All values below are estimates from a machine-learned model of what the named method would give, not calculations or measurements. Some random noise has been added.

The estimated hybrid DFT (HSE06) result for the binding energy Eb for neutral pair from neutral constituents (positive means attraction) of an interstitial chromium atom complexed with an interstitial platinum atom in rutile SnO2 is 1.30 eV.
The binding energy of the complex (neutral defects, positive means attraction) for the Mo–Zn complex (Mo_C–Zn_i) in diamond (carbon), according to estimated hybrid DFT (HSE06), is about 5.0 eV.
Within the estimated hybrid DFT (HSE06) approximation, the binding energy (neutral defects, energy cost of separating the pair) for Mo on Al's site next to interstitial Ru in zinc-blende AlAs (F-43m) takes the value 1.01 eV.
Evaluating the E_b (isolated defects minus complex) for neutral pair from neutral constituents for an antimony substitutional on lanthanum adjacent to a vacant oxygen site in A-La2O3 with estimated hybrid DFT (HSE06) gives 1.3 eV.
Checked the estimated hybrid DFT (HSE06) binding energy Eb (positive if bound) for neutral pair from neutral constituents for the (P_F + Nb_i) complex in fluorite CaF2 and got 6.3 eV.
In the case of a sulfur interstitial defect next to a substitutional vanadium impurity at the boron site in h-boron nitride, the binding energy (positive if they attract) (between neutral defects) from estimated hybrid DFT (HSE06) is 5.0 eV.
Within the estimated hybrid DFT (HSE06) approximation, the binding energy (positive if they attract) (between neutral defects) for As on Zr's site next to interstitial Li in monoclinic ZrO2 (P21/c) takes the value 1.9 eV.
Question: For the Ge-Si pair (GeMo–SiMo) in molybdenite (MoS₂) (P6₃/mmc), what is the binding energy (positive if they attract) (between neutral defects) in estimated hybrid DFT (HSE06)? Answer: 1.2 eV.
Estimated hybrid DFT (HSE06) association energy for neutral defects (> 0 is attractive) for Nb on Si's site next to Sn on Si's site in α-quartz SiO2 (P3221): about 0.61 eV.
We consider the (Au_i + O_i) complex in CuAu-I ordered InGaAs2 (No. 115, an ordered alloy), for which the estimated hybrid DFT (HSE06) binding energy E_b for neutral pair from neutral constituents (isolated defects minus complex) is 0.4 eV.
Note on interstitial Li next to interstitial Ti in ZrSiO4 (I41/amd): binding energy for neutral defects (energy cost of separating the pair) with estimated hybrid DFT (HSE06) is -0.1 eV.
The estimated hybrid DFT (HSE06) data give the neutral binding energy (referenced to the two isolated neutral defects, positive if pairing is favoured) for a complex of the Br-on-S substitution and substitutional Co on the W site at nearest-neighbour separation in 1L WS₂ as about 3.04 eV.
As for the V_Se defect and an extra Hf atom on the monolayer side by side in 1L WSe₂ (remark: all defects neutral), the pairwise binding energy with estimated hybrid DFT (HSE06) comes out at 2.6 eV.
When the (Mn_Zr + Ga_Zr) complex in monoclinic O₂Zr is treated with estimated hybrid DFT (HSE06), the binding energy (> 0 is attractive) for neutral defects is 0.8 eV.
The estimated hybrid DFT (HSE06) number for the Eb (neutral defects, positive if bound) of Bi on O's site next to Ca on Hf's site in monoclinic HfO2 (P21/c) is 3.0 eV.
The estimated hybrid DFT (HSE06) data give the binding energy (positive if they attract) (between neutral defects) for Al on Ga's site next to Bi on N's site in wurtzite GaN (P63mc) as 0.9 eV.
